A fitted model's guesses

We ran ML-r²SCAN+rVV10 on cubic YF3 [Pm-3m] and found that its E_coh is 6.1 eV atom⁻¹.

When Fe2HfO4 [C2/m] is calculated with ML-r²SCAN shifted to the HSE06 gap, the η_max of an ideal 0.5 μm thick solar cell (direct transitions only) is 5 %.

We ran ML-r²SCAN+U on Ca3Hf2MnO9 [P1] and found that its upper limit of the phonon spectrum is 829 1/cm.

We ran ML-r2SCAN meta-GGA on triclinic Cd6H14N2Cl3O6F5 [P-1] (at T = 300 K) and found that its κ-weighted median phonon relaxation time is 7 ps.

We ran ML-r²SCAN+rVV10 on orthorhombic VHf5Ge2Se8 [Immm] and found that its net magnetic moment μ is 0.00 μB/atom.

When monoclinic C2TaO6 [C2/c] is calculated with ML-HSE06, on the structure from r²SCAN+U, of the electrons alone, at long wavelengths, the index of refraction is 1.8.

We ran ML-r²SCAN+U+rVV10 on trigonal ZnGe2O6 [P3] and found that its effective electron mass in the c direction is 1.9 m0.

We ran ML-r²SCAN+rVV10 shifted to the HSE06 gap on monoclinic C4H11NO2 [P2_1/c] and found that its α_direct at λ = 589 nm is 0 per μm.

When Zr3TiSb3TeIr [P-62m] is calculated with ML-r2SCAN meta-GGA, the absorption cross section per unit volume of a small sphere in water from 400 to 700 nm is 13 μm²/μm³.

We ran ML-r²SCAN+rVV10 on Ir(111) on Mo5Si3(101) (W5Si3 structure) and found that its interface spacing is 1.8 Å.

We ran ML-r²SCAN with HSE06's shift on amorphous Hf40Si34La15Sc11 oxide (remark: a learned potential made the glass; this method failed a lab check) and found that its n (λ = 633 nm) is 1.88.

When orthorhombic AgTeO4 [Cmmm] is calculated with ML-r²SCAN+rVV10, the E_coh with spin-orbit coupling is 3.5 eV atom⁻¹.